Estimated by a model fitted to DFT

{"formula": "Rh (111) with a MnIr (101) overlayer", "xc": "surrogate r²SCAN+rVV10", "work of separation W_sep [J/m²]": 5.17}
{"formula": "Pt₂Ge (101̄1) with a Pt₂Si (112) overlayer", "xc": "surrogate r²SCAN+rVV10", "work of separation W_sep [J/m²]": 2.84}
{"formula": "Co₂MnSi (110) with a Nb₃Si₂ (110) overlayer", "xc": "surrogate r²SCAN+rVV10", "work of separation W_sep [J/m²]": 4.06}
{"formula": "AlF₃ (101̄1) with a Cr₂O₃ (0001) overlayer", "xc": "surrogate r²SCAN+rVV10", "work of separation W_sep [J/m²]": 1.09}
{"formula": "P213 CoSi(110) on R-3m KDyS2(10-14)", "xc": "surrogate r²SCAN+rVV10", "remark": "this method failed a lab check: work of separation", "work of separation W_sep [J/m²]": 0.86}
{"formula": "TaMoN (001) with a Pt₂Si (112) overlayer", "xc": "surrogate r²SCAN+rVV10", "work of separation W_sep [J/m²]": 1.88}
{"formula": "rhombohedral trifluoride-structured AlF₃ (101̄0) covered by AgMg (110)", "xc": "surrogate r²SCAN+rVV10", "remark": "this method failed a lab check: a work of adhesion's change between two substrates", "work of separation W_sep [J/m²]": 1}
{"formula": "SrHfO₃ (101) with an orthorhombic BaTiO₃ (100) overlayer", "xc": "surrogate r²SCAN+rVV10", "work of separation W_sep [J/m²]": 3.07}
{"formula": "CoAl(110) on Ga2O3(0001) (corundum structure)", "xc": "surrogate r²SCAN+rVV10", "remark": "this method failed a lab check: a work of adhesion's change between two substrates", "work of separation W_sep [J/m²]": 1.34}
{"formula": "FeB-structured TiSi (001) covered by Be (0001)", "xc": "surrogate r²SCAN+rVV10", "remark": "this method has passed no lab check, and failed one on pairs that react", "work of separation W_sep [J/m²]": 2.46}
{"formula": "F-43m InP(110) on Pnma YAlO3(100)", "xc": "surrogate r²SCAN+rVV10", "work of separation W_sep [J/m²]": 0.68}
{"formula": "ScCl₃ (0001) with a Sm (0001) overlayer", "xc": "surrogate r²SCAN+rVV10", "remark": "this method failed a lab check: work of separation", "work of separation W_sep [J/m²]": 0.74}
{"formula": "HfO₂ (001) (tetragonal zirconia type) covered by Fe (110)", "xc": "surrogate r²SCAN+rVV10", "remark": "this method failed a lab check: a work of adhesion's change between two substrates", "work of separation W_sep [J/m²]": 1.76}
{"formula": "Ti₂N (110) with a V₂GaC (0001) overlayer", "xc": "surrogate r²SCAN+rVV10", "work of separation W_sep [J/m²]": 3.88}
{"formula": "Al (111) with a HoAs (100) overlayer", "xc": "surrogate r²SCAN+rVV10", "work of separation W_sep [J/m²]": 1.17}
{"formula": "C-ended antiperovskite-structured Ti₃AlC (111) covered by La (001)", "xc": "surrogate r²SCAN+rVV10", "remark": "this method has passed no lab check, and failed one on pairs that react", "work of separation W_sep [J/m²]": 3.04}
{"formula": "ThGe (100) with an YH₂ (111) overlayer", "xc": "surrogate r²SCAN+rVV10", "work of separation W_sep [J/m²]": 1.55}
{"formula": "IrGe (011) with a TaO₂ (100) overlayer", "xc": "surrogate r²SCAN+rVV10", "work of separation W_sep [J/m²]": 0.76}
{"formula": "Li (111) with an YZn (110) overlayer", "xc": "surrogate r²SCAN+rVV10", "work of separation W_sep [J/m²]": 1.36}
{"formula": "Ti₂AlC (0001) with a Ti₂O₃ (011̄2) overlayer", "xc": "surrogate r²SCAN+rVV10", "work of separation W_sep [J/m²]": 2.95}
{"formula": "BAs (111)B with a PtTe₂ (0001) overlayer", "xc": "surrogate r²SCAN+rVV10", "remark": "this method failed a lab check: work of separation", "work of separation W_sep [J/m²]": 0.45}
{"formula": "Dy (101̄0) with a Cr₂AlC (0001) overlayer", "xc": "surrogate r²SCAN+rVV10", "work of separation W_sep [J/m²]": 3.38}
{"formula": "Ca₂PI (101̄4) with a Na (100) overlayer", "xc": "surrogate r²SCAN+rVV10", "remark": "this method failed a lab check: work of separation", "work of separation W_sep [J/m²]": 0.32}
{"formula": "Fd-3m Ca2Ta2O7(110) on F-43m CdSe(110)", "xc": "surrogate r²SCAN+rVV10", "work of separation W_sep [J/m²]": 0.42}